# Surrogate-model predictions (not calculations)

copper platinum oxide (Cu$_{5}$Pt$_{4}$O$_{9}$) in #121 | ML-r2SCAN | Tr(κ$_{L}$)/3 of the isotopically pure material at 300 K (BTE, r2SCAN functional): 30 W/mK